Calculated results with some random noise added

{"compound": "α-quartz SiO2", "space_group": "P3221", "system": "C on Si's site next to Sn on Si's site", "method": "approximate HSE06 hybrid DFT", "remark": "the host may rearrange around C_Si–Sn_Si(-1); the host may rearrange around C_Si–Sn_Si(-2)", "(2-/-) double acceptor level above the valence band [eV]": 6.02}
{"compound": "baddeleyite-type HfO2", "system": "Al–Al defect pair (Al_Hf–Al_Hf)", "method": "approximate HSE06 hybrid DFT", "(2-/0) transition level above the valence band [eV]": 1.69}
{"compound": "monoclinic O2Zr", "space_group": "P2_1/c", "system": "Sr–Si defect pair (Sr_Zr–Si_Zr)", "method": "approximate HSE06 hybrid DFT", "remark": "the host may rearrange around Si_Zr–Sr_Zr(0)", "(2-/0) transition level above the valence band [eV]": 1.69}
{"compound": "3C-CSi", "space_group": "F-43m", "system": "B–B defect pair (B_Si–B_C)", "method": "approximate HSE06 hybrid DFT", "(2-/-) double acceptor level above the valence band [eV]": 1.67}